Task: estimate the ML-DFT (r2SCAN) result for Mn5Mo5Si6 (Amm2).
Answer: ρλ figure of merit along the worst transport axis 38.2 ×10⁻¹⁶ Ω m²

Q: What does ML-DFT (r2SCAN) give for Cr6GaTe2 (P-62m)?
A: The ρλ figure of merit along the worst transport axis is 86 ×10⁻¹⁶ Ω m².

Task: estimate the ML-r2SCAN+rVV10 result for BaSmFeSe3 (Cmcm).
Answer: ρλ figure of merit along the worst transport axis 364 ×10⁻¹⁶ Ω m²

Task: estimate the ML-DFT (r2SCAN) result for Ti5Mn2Mo6 (R-3m).
Answer: ρλ figure of merit along the worst transport axis 26.8 ×10⁻¹⁶ Ω m²

Task: estimate the ML-DFT (r2SCAN) result for Nb3Ge2 (P4/mbm).
Answer: ρλ figure of merit along the worst transport axis 17.6 ×10⁻¹⁶ Ω m²

Task: estimate the ML-DFT (r2SCAN) result for Y3Ti18MnSb2 (P4/mmm).
Answer: ρλ figure of merit along the worst transport axis 46.2 ×10⁻¹⁶ Ω m²

Task: estimate the ML-DFT (r2SCAN) result for W2Mo2Mn (C2/m).
Answer: ρλ figure of merit along the worst transport axis 18.4 ×10⁻¹⁶ Ω m²

Task: estimate the ML-DFT (r2SCAN) result for ScZr3N4 (Cmmm).
Answer: ρλ figure of merit along the worst transport axis 10.0 ×10⁻¹⁶ Ω m²

Task: estimate the ML-DFT (r2SCAN) result for MgInGa2 (Cmcm).
Answer: ρλ figure of merit along the worst transport axis 11.8 ×10⁻¹⁶ Ω m²

Task: estimate the ML-DFT (r2SCAN) result for Mg8CuZn4 (I4/m).
Answer: ρλ figure of merit along the worst transport axis 13.1 ×10⁻¹⁶ Ω m²

Q: What does ML-DFT (r2SCAN) give for Ti4V2In2SnBi3Sb6 (I4/m)?
A: The ρλ figure of merit along the worst transport axis is 76 ×10⁻¹⁶ Ω m².

Q: What does ML-DFT (r2SCAN) give for Mg4RuIrSi2 (P-6m2)?
A: The ρλ figure of merit along the worst transport axis is 90 ×10⁻¹⁶ Ω m².